Pb2Pd3Se8 [Pbam, #55]
functional: ML-r2SCAN meta-GGA
effective mass of a hole (m*_h): 1.1 m0

LiHI [C2/m, #12]
functional: ML-r²SCAN+rVV10
effective mass of a hole (m*_h): 2.2 m0

Rb2MnCl2F4 [Fd-3, #203]
functional: ML-r²SCAN+U+rVV10
effective mass of a hole (m*_h): 5 m0

CuNbF6 [P312]
functional: ML-r2SCAN meta-GGA
effective mass of a hole (m*_h): 9 m0

Lu15InO16Se8 [Cm, #8]
functional: ML-r2SCAN meta-GGA
effective mass of a hole (m*_h): 0.9 m0

Na2CaSn2S4 [C2/m]
functional: ML-r²SCAN+rVV10
effective mass of a hole (m*_h): 0.6 m0

SrIn4Ga2Sn2O12 [R3, #146]
functional: ML-r2SCAN meta-GGA
effective mass of a hole (m*_h): 2.5 m0

Mg2MnMoO6 [P21/c, #14]
functional: ML-r²SCAN+U
effective mass of a hole (m*_h): 4 m0

Co3Tc6Pd4Se2S18 [Pnma, #62]
functional: ML-r2SCAN meta-GGA
effective mass of a hole (m*_h): 2.4 m0

KRbNaAs [P-3m1, #164]
functional: ML-r²SCAN+rVV10
effective mass of a hole (m*_h): 4 m0

K3Y2InO6 [C2/m, #12]
functional: ML-r2SCAN meta-GGA
effective mass of a hole (m*_h): 4 m0

Cs2LiGaAs2 [Ibam, #72]
functional: ML-r²SCAN+rVV10
effective mass of a hole (m*_h): 0.9 m0